Calculated results with some random noise added

Compound & Symmetry & Case & Theory & Remark & Result \\
\hline
monoclinic hafnia & - & tin–nitrogen complex (Sn_Hf–N_O) & approximate HSE06 & some electrons of N_O–Sn_Hf(-3) may be the host's own & (-/3-) CTL above the VBM 4.86 eV \\
α-aluminum oxide & No. 167 & yttrium–yttrium complex (Y_Al–Y_Al) & approximate HSE06 & - & binding energy Eb for Y_Al[0] + Y_Al[0] → (Y_Al-Y_Al)[0] (energy cost of separating the pair) 0.15 eV \\
β-gallium(III) oxide & - & tantalum interstitial migration, charge state +5 & approximate r2SCAN & In r2SCAN a form with the displaced host atom further from the guest, or the host further rearranged, lies up to 0.3 eV below the lowest compact form; The r2SCAN search in 240 sites also met a path whose top is at only about 1.6 eV & migration barrier height along [0 1 0] 2.08 eV \\
silicon & - & carbon interstitial migration, charge state 0 & approximate r2SCAN & - & migration barrier for 3D diffusion 0.11 eV \\
4H-silicon carbide & - & nitrogen–carbon complex (N_C–C_Si) & approximate HSE06 & - & binding energy Eb for neutral pair from neutral constituents (energy cost of separating the pair) 2.28 eV \\
aluminum nitride & - & silicon–germanium complex (Si_Al–Ge_Al) & approximate HSE06 & - & binding energy Eb for neutral pair from neutral constituents (energy cost of separating the pair) 2.07 eV \\
BAs & F-43m & Ag migration by the interstitial mechanism, zinc-blende, charge +1 & approximate r2SCAN & - & migration barrier for 3D diffusion 0.94 eV \\